Machine-learning estimates, not calculations

* h-BN in P63/mmc, Si replacing a B atom beside a Sc_B substitution: estimated HSE06 binding energy with the Fermi level at mid-gap 0.36 eV
* zincite (ZnO), Si on the Zn site paired with a Cr_i interstitial: ML-estimated HSE06 binding energy, neutral complex from neutral partners 0.19 eV
* β-Ga2O3 in C2/m, Ca on Ga's site next to Sn on Ga's site: ML-predicted HSE06 binding energy for all-neutral constituents 3.84 eV
* Hf0.5Zr0.5O2 in hafnia's polar orthorhombic form, with Hf and Zr in alternate (001) planes, Y on Hf's site next to interstitial O: ML-estimated HSE06 energy lowering upon pairing, Y_Hf(-1) + O_i(0) → Y_Hf–O_i(-1) 0.28 eV
* wurtzite BeO in P63mc, La_Be-La_Be pair: ML-HSE06 binding energy (positive if they attract) (La_Be(-1) + La_Be(+1) → La_Be–La_Be(0)) 1.8 eV
* bixbyite In2O3, interstitial Cu atom adjacent to a single Sn atom replacing In: surrogate HSE06 energy gain upon Sn_In(+1) + Cu_i(+2) → Sn_In–Cu_i(+3) -0.75 eV
* diamond-cubic Ge, Mn on Ge's site next to Si on Ge's site: estimated HSE06 binding energy of the 0 complex 0.04 eV
* zinc-blende GaP, Cd on Ga's site next to Sr on Ga's site: ML-estimated HSE06 binding energy of the complex formed via Cd_Ga(-1) + Sr_Ga(+1) + h⁺ → Cd_Ga–Sr_Ga(+1) 0.47 eV